Approximate values from a learned model for known or invented materials:

Calculations on CaTi2O5 [Cmc21] with ML-r2SCAN yield a sub-gap reflectivity R of 0.142.